Surrogate-model predictions

* hexagonal Y5Ge3(10-10) on top of orthorhombic V3B4(110): ML-predicted r2SCAN+rVV10 ideal work of separation (W_sep) 3.1 J m-2
* V(110)/rutile-type SnO2(101) stack: ML-predicted r2SCAN+rVV10 (remark: this method failed a lab check: a work of adhesion's change between two substrates) separation work 5.3 J m-2
* monoclinic HfSe3(001) on top of tetragonal GeO2(100): ML-predicted r2SCAN+rVV10 ideal work of separation (W_sep) 0.2 J m-2
* I4/mmm Bi2O2Te(112) on P4/nmm SnO(001): ML-predicted r2SCAN+rVV10 ideal work of separation (W_sep) 0.3 J m-2
* cubic YAg(110) on top of cubic Mo3Ge(110): ML-predicted r2SCAN+rVV10 ideal work of separation (W_sep) 3.2 J m-2
* cubic CuAu3(100) on top of cubic LuMg(100): ML-predicted r2SCAN+rVV10 ideal work of separation (W_sep) 4.2 J m-2
* P63/mmc Ti3Al(10-10) on Pnnm CaCl2(100): ML-predicted r2SCAN+rVV10 (remark: this method failed a lab check: work of separation) ideal work of separation (W_sep) 0.9 J m-2
* cubic V3Ge(100) on top of tetragonal CoPt(100): ML-predicted r2SCAN+rVV10 ideal work of separation (W_sep) 4.4 J m-2
* trigonal SnS2(0001) on top of tetragonal BaHBr(001): ML-predicted r2SCAN+rVV10 ideal work of separation (W_sep) 0.3 J m-2
* Pnma SrNbO3(010) on Pnma Ru2Si(001): ML-predicted r2SCAN+rVV10 ideal work of separation (W_sep) 2.8 J m-2
* cubic Cu(111) on top of orthorhombic Ca3GeO(011): ML-predicted r2SCAN+rVV10 (remark: this method failed a lab check: work of separation) ideal work of separation (W_sep) 2.2 J m-2
* cubic ZrW2(110) on top of hexagonal LiPd(10-10): ML-predicted r2SCAN+rVV10 ideal work of separation (W_sep) 3.8 J m-2
* C2/m Sr2Ru3O10(100) on Pm-3m ZrRh3(110): ML-predicted r2SCAN+rVV10 ideal work of separation (W_sep) 3.4 J m-2
* cubic CoGa(110) on top of orthorhombic Sr3SiO(100): ML-predicted r2SCAN+rVV10 (remark: this method failed a lab check: work of separation) ideal work of separation (W_sep) 1.4 J m-2
* Pm-3m Pd3Sn(110) on I4/mmm Sm2O2Te(103): ML-predicted r2SCAN+rVV10 (remark: this method failed a lab check: work of separation) ideal work of separation (W_sep) 1.6 J m-2
* tetragonal CuInSe2(110) on top of trigonal CaMg2N2(10-11): ML-predicted r2SCAN+rVV10 ideal work of separation (W_sep) 0.7 J m-2
* P4/nmm CuMnAs(001) on P4/mmm Sr2Nb5O9(001): ML-predicted r2SCAN+rVV10 ideal work of separation (W_sep) 1.4 J m-2
* P213 RhSi(111) on P-3m1 CaMg2As2(0001): ML-predicted r2SCAN+rVV10 (remark: this method failed a lab check: work of separation) ideal work of separation (W_sep) 1.9 J m-2
* orthorhombic Pd3Te2(021) on top of orthorhombic IrGe(001): ML-predicted r2SCAN+rVV10 ideal work of separation (W_sep) 2.1 J m-2
* cubic ScPtSb(110) on top of cubic Sr3BiN(110): ML-predicted r2SCAN+rVV10 ideal work of separation (W_sep) 0.9 J m-2
* cubic HoHg(111) on top of tetragonal CrO2(101): ML-predicted r2SCAN+rVV10 ideal work of separation (W_sep) 4.3 J m-2
* cubic Ca(100) on top of hexagonal AlTi4N3(0001): ML-predicted r2SCAN+rVV10 ideal work of separation (W_sep) 2.1 J m-2
* cubic CdS(110) on top of rhombohedral NaYS2(10-14): ML-predicted r2SCAN+rVV10 ideal work of separation (W_sep) 0.7 J m-2
* cubic TaN(100) on top of TiSi2(010) (Cmcm): ML-predicted r2SCAN+rVV10 ideal work of separation (W_sep) 2.9 J m-2
* cubic ThTe(110) on top of hexagonal MoP(0001): ML-predicted r2SCAN+rVV10 ideal work of separation (W_sep) 3.1 J m-2
* hexagonal Ho(10-10) on top of tetragonal BaZrN2(001): ML-predicted r2SCAN+rVV10 (remark: this method failed a lab check: work of separation) ideal work of separation (W_sep) 1.3 J m-2
* cubic MgSe(100) on top of tetragonal CaZnF4(001): ML-predicted r2SCAN+rVV10 ideal work of separation (W_sep) 1.2 J m-2
* hexagonal Nb3S4(11-20) on top of InSe(0001) (P-6m2): ML-predicted r2SCAN+rVV10 (remark: this method failed a lab check: work of separation) ideal work of separation (W_sep) 0.2 J m-2
* Pm-3m RuAl(100) on P-3m1 Sb2Te(0001): ML-predicted r2SCAN+rVV10 ideal work of separation (W_sep) 3.5 J m-2
* cubic NiSi2(111) on top of trigonal CaSb2O6(11-20): ML-predicted r2SCAN+rVV10 (remark: this method failed a lab check: work of separation) ideal work of separation (W_sep) 2.5 J m-2
* hexagonal PrBr3(11-20) on top of orthorhombic AlTaO4(010): ML-predicted r2SCAN+rVV10 ideal work of separation (W_sep) 0.3 J m-2
* Pm-3m Ni3Si(110) on Fm-3m MgO(100): ML-predicted r2SCAN+rVV10 (remark: this method failed a lab check: work of separation) ideal work of separation (W_sep) 1.6 J m-2